Be2 Cd1 S3 (Cc, #9) was studied in ML-r2SCAN, where its phonon contribution to the Helmholtz free energy (T = 200 K) equals 45.3 meV atom⁻¹. Within ML-r2SCAN, Al1 Ca2 Ga1 O5 (Cmc2₁, #36) is found to have a phonon contribution to the Helmholtz free energy (T = 200 K) of 61.9 meV atom⁻¹.